Task: estimate the ML-r2SCAN+rVV10 result for F-43m ZnSe(110) on Pm-3m BaZrO3(100) (remark: this method failed a lab check).
Answer: ideal work of separation 0.6 J m⁻²

Task: estimate the ML-r2SCAN+rVV10 result for Rb2Te (110) covered by Cu3Sn (100) (remark: this method failed a lab check).
Answer: ideal work of separation 0.6 J m⁻²

Q: What does ML-r2SCAN+rVV10 give for Fm-3m Co2FeAl(111) on P63mc InN(0001)A (remark: this method failed a lab check)?
A: The ideal work of separation is 3.6 J m⁻².

Task: estimate the ML-r2SCAN+rVV10 result for I4/mmm SrGa4(112) on Fm-3m CrN(100) (remark: this method failed a lab check).
Answer: ideal work of separation 1.3 J m⁻²

Task: estimate the ML-r2SCAN+rVV10 result for hexagonal MoTe2 (0001) covered by SnS (100) (remark: this method failed a lab check).
Answer: ideal work of separation 0.3 J m⁻²

Q: What does ML-r2SCAN+rVV10 give for Zr9S2 (001) covered by SrNbO3 (010) (remark: this method failed a lab check)?
A: The ideal work of separation is 3.3 J m⁻².

Q: What does ML-r2SCAN+rVV10 give for TiO2 (101) (P42/mnm) covered by Nb2AlC (0001), lattice match 4 (remark: this method failed a lab check)?
A: The ideal work of separation is 3.1 J m⁻².

Q: What does ML-r2SCAN+rVV10 give for Fm-3m HfO2(111) on F-43m AlP(111)A (remark: this method failed a lab check)?
A: The ideal work of separation is 1.6 J m⁻².

Q: What does ML-r2SCAN+rVV10 give for TlBiS2 (01-12) covered by rhombohedral BaTiO3 (11-20) (remark: this method failed a lab check)?
A: The ideal work of separation is 0.7 J m⁻².

Q: What does ML-r2SCAN+rVV10 give for MoP (0001) covered by NbSe2 (0001) (remark: this method failed a lab check)?
A: The ideal work of separation is 2.6 J m⁻².

Q: What does ML-r2SCAN+rVV10 give for KCl (100) covered by YAg (100) (remark: this method failed a lab check)?
A: The ideal work of separation is 0.4 J m⁻².

Task: estimate the ML-r2SCAN+rVV10 result for P-31m Ta2N(0001) on Fm-3m HfO2(111) (remark: this method failed a lab check).
Answer: ideal work of separation 2.3 J m⁻²

Task: estimate the ML-r2SCAN+rVV10 result for ZrGeO4 (001) covered by TaGe2 (0001), lattice match 3 (remark: this method failed a lab check).
Answer: ideal work of separation 1.4 J m⁻²

Task: estimate the ML-r2SCAN+rVV10 result for Fd-3m LiGa(111) on P21/c MoO2(010) (remark: this method failed a lab check).
Answer: ideal work of separation 1.6 J m⁻²

Task: estimate the ML-r2SCAN+rVV10 result for ZrSiO4 (100) covered by TiN (100) (remark: this method failed a lab check).
Answer: ideal work of separation 1.0 J m⁻²

Task: estimate the ML-r2SCAN+rVV10 result for Mo5Si3 (101) covered by Ag (100) (remark: this method failed a lab check).
Answer: ideal work of separation 2.6 J m⁻²

Q: What does ML-r2SCAN+rVV10 give for CaPtO3 (110) covered by Bi2Se3 (0001) (remark: this method failed a lab check)?
A: The ideal work of separation is 0.9 J m⁻².

Q: What does ML-r2SCAN+rVV10 give for KDyS2 (10-14) covered by RbCl (110) (remark: this method failed a lab check)?
A: The ideal work of separation is 0.4 J m⁻².

Task: estimate the ML-r2SCAN+rVV10 result for NaScO2 (10-14) covered by CoAl2O4 (100) (remark: this method failed a lab check).
Answer: ideal work of separation 1.5 J m⁻²

Q: What does ML-r2SCAN+rVV10 give for ScPtSb (110) covered by Ag3Sn (100) (remark: this method failed a lab check)?
A: The ideal work of separation is 1.7 J m⁻².

Q: What does ML-r2SCAN+rVV10 give for KNO3 (11-20) covered by InTaO4 (110) (remark: this method failed a lab check)?
A: The ideal work of separation is 0.7 J m⁻².

Task: estimate the ML-r2SCAN+rVV10 result for Bi4Ge3O12 (100) covered by CaTiO3 (100) (remark: this method failed a lab check).
Answer: ideal work of separation 1.2 J m⁻²

Q: What does ML-r2SCAN+rVV10 give for RuO2 (110) covered by BaSe3 (101) (remark: this method failed a lab check)?
A: The ideal work of separation is 1.0 J m⁻².

Task: estimate the ML-r2SCAN+rVV10 result for MoSe2 (0001) covered by NaCl (100), lattice match 2 (remark: this method failed a lab check).
Answer: ideal work of separation 0.2 J m⁻²